Surrogate-model predictions

ML-predicted r2SCAN+rVV10 run on fcc Al(111) on top of hexagonal Tc(0001) finished: W_sep = 4.72 J/m^2